ML estimates.

[ML-r²SCAN+rVV10 on a learned potential's paths] Mg3BeTe4 (space group #215), Mg diffusion via vacancies, ion charge: 2, path: the easiest: migration energy = 0.68 eV
[ML-r2SCAN] K4(S2)(GeO3) (space group #187): enthalpy of formation = -1.51 eV atom⁻¹